Surrogate-model predictions

| formula | symmetry | system | functional | remark | result |
|---|---|---|---|---|---|
| cubic Y2O3 | - | F at a site normally held by O with the Sr-on-Y substitution as its nearest neighbour | ML-estimated HSE06 | shallow levels aren't counted | transition level above valence band (+1/0) 0.32 eV |
| ZB InP | - | Mg_In-W_In complex | surrogate HSE06 | shallow levels aren't counted | thermodynamic +2/+1 level above the valence band 0.61 eV |
| zircon, ZrSiO4 | - | nearest-neighbor pair of an Y atom occupying a Zr site and As replacing a Zr atom | ML-estimated HSE06 | shallow levels aren't counted | ε(0/-2) referenced to the valence band edge 3.95 eV |
| 2H-AlN | - | C on Al's site next to Si on N's site | ML-predicted HSE06 | shallow levels aren't counted | 0/-2 level relative to the VBM 4.59 eV |
| monoclinic ZrO2 | P21/c | Be-on-Zr substitution in the first coordination shell of Al occupying one Zr site | surrogate HSE06 | shallow levels aren't counted | +1/0 level relative to the VBM 0.71 eV |
| β-Si3N4 | - | B_Si-Na_Si complex | ML-HSE06 | shallow levels aren't counted | -1/-2 charge-state transition energy above the VBM 1.79 eV |
| hexagonal La2O3 | - | C on La's site next to Zn on La's site | ML-predicted HSE06 | shallow levels aren't counted | +4/+3 thermodynamic level (from VBM) 0.4 eV |
| hafnon (HfSiO4) | - | Sc on Hf's site next to Sc on Si's site | ML-predicted HSE06 | shallow levels aren't counted | position of the -1/-2 level above the VBM 1.37 eV |
| cubic diamond (C) | - | As on C's site next to interstitial N | surrogate HSE06 | shallow levels aren't counted | energy of the +1/0 transition above the valence band top 1.79 eV |
| 4H-SiC | - | Sn_C-N_i complex | surrogate HSE06 | shallow levels aren't counted | 0/-1 level relative to the VBM 1.95 eV |
| monoclinic HfO2 | - | Ta substituting for Hf beside Si replacing an O atom | ML-HSE06 | shallow levels aren't counted | +1/0 charge-state transition energy above the VBM 3 eV |
| c-Si | - | Ag on Si's site next to Sn on Si's site | surrogate HSE06 | shallow levels aren't counted | transition level above valence band (+1/0) 0.2 eV |
| zinc-blende AlAs | - | La-on-Al substitution and a single Al vacancy on neighbouring sites | ML-predicted HSE06 | shallow levels aren't counted | 0/-1 ionization level above the VBM 0.67 eV |
| 2H-MoS2 | P63/mmc | Re on Mo's site next to interstitial vanadium (V, which isn't a vacancy) | surrogate HSE | shallow levels aren't counted | transition level above valence band (+1/0) 0.97 eV |
| bulk hexagonal BN | - | Al_B-W_B pair | ML-HSE06 | shallow levels aren't counted | ε(0/-1) above the valence band maximum 4.35 eV |
| zinc-blende ZnSe | - | In on Zn's site next to O on Se's site | ML-HSE06 | shallow levels aren't counted | thermodynamic charge transition level (+1/-1) from the valence band 2.38 eV |
| β-Ga2O3 | C2/m | In on Ga's site next to Sr on Ga's site | estimated HSE06 | shallow levels aren't counted | ε(+1/0) referenced to the valence band edge 0.6 eV |
| α-quartz SiO2 | - | vacancy of O next to interstitial Cu | surrogate HSE06 | shallow levels aren't counted | +1/0 level relative to the VBM 5.53 eV |
| MgO | Fm-3m | F occupying one O site with the Fe interstitial as its nearest neighbour | estimated HSE06 | shallow levels aren't counted | E(0/-1) − E_VBM 6.52 eV |
| orthorhombic Si2N2O | - | Te substituting for N and one Al atom in place of a host Si atom side by side | surrogate HSE06 | shallow levels aren't counted | +2/+1 charge-state transition energy above the VBM 0.51 eV |
| SiGe, ordered as zinc blende (the real alloy is random) | - | Pt substituting for Si next to the Al_Ge substitutional defect | ML-HSE06 | shallow levels aren't counted | E(+1/0) − E_VBM 0.29 eV |
| α-Al2O3 | - | Be on Al's site next to N on O's site | surrogate HSE06 | shallow levels aren't counted | transition level above valence band (+4/+3) 0.6 eV |
| rutile SnO2 | - | interstitial Be next to interstitial Ni | ML-HSE06 | shallow levels aren't counted | thermodynamic charge transition level (+4/+3) from the valence band 1.32 eV |
| bixbyite In2O3 | - | As_O-V_In complex | surrogate HSE06 | shallow levels aren't counted | location of ε(+4/+2) above the valence band edge 1.6 eV |